Machine-learning estimates for known or invented materials (not calculations):

Within ML-r²SCAN, Pt3Au2CuHf3 (space group #189) is found to have a modulus of elasticity of 185 GPa.

Bi2ZnTe2S2 (space group #1) was studied in ML-r2SCAN+rVV10, where its modulus of elasticity equals 39 GPa.

WAg9Al5Ti4 (space group #166) was studied in ML-r²SCAN, where its modulus of elasticity equals 107 GPa.

Within ML-r2SCAN+U, Mn5VO12 (space group C2/m) is found to have a modulus of elasticity of 125 GPa.

Within ML-r2SCAN+rVV10, C14H10HgN12S2 (space group #14) is found to have a modulus of elasticity of 16 GPa.

Within ML-r²SCAN, CaSr6Ba2 (space group #12) is found to have a modulus of elasticity of 15 GPa.

MnMg2Ge (space group #40) was studied in ML-r²SCAN, where its modulus of elasticity equals 91 GPa.

Within ML-r²SCAN, Pm4Si3 (space group #220) is found to have a modulus of elasticity of 101 GPa.

Ga2SrLi2 (space group #129) was studied in ML-r2SCAN+rVV10, where its modulus of elasticity equals 56 GPa.

Ca2ScGe3 (space group P4/mmm) was studied in ML-r²SCAN, where its modulus of elasticity equals 81 GPa.

Within ML-r²SCAN, Pd6Ba2BP (space group #166) is found to have a modulus of elasticity of 70 GPa.

InB (space group #1) was studied in ML-r²SCAN, where its modulus of elasticity equals 85 GPa.

Ga2Sn2Pa (space group #129) was studied in ML-r²SCAN, where its modulus of elasticity equals 72 GPa.

Within ML-r2SCAN+U+rVV10, Pr3Sc2VI6O3 (space group Pnma) is found to have a modulus of elasticity of 46 GPa.

AlGaTa6 (space group #153) was studied in ML-r²SCAN, where its modulus of elasticity equals 154 GPa.

Be32Cu4Fe11Zr (space group #216) was studied in ML-r²SCAN, where its modulus of elasticity equals 311 GPa.

Within ML-r²SCAN, melanothallite (Cu2OCl2) is found to have a modulus of elasticity of 35 GPa.

Within ML-r²SCAN, HgAg2SiSe2S2 (space group #5) is found to have a modulus of elasticity of 37 GPa.

Within ML-r2SCAN+rVV10, Zr6C2S (space group #136) is found to have a modulus of elasticity of 199 GPa.

YCaNi2Al (space group Imm2) was studied in ML-r²SCAN, where its modulus of elasticity equals 89 GPa.

HgAg3Hf (space group #3) was studied in ML-r2SCAN+rVV10, where its modulus of elasticity equals 87 GPa.

Ti6Sc5TeSe10 (space group #187) was studied in ML-r2SCAN+rVV10, where its modulus of elasticity equals 162 GPa.

Within ML-r²SCAN, K8OSe3 (space group #139) is found to have a modulus of elasticity of 25 GPa.

Within ML-r²SCAN, PtFe4Hf (space group #216) is found to have a modulus of elasticity of 209 GPa.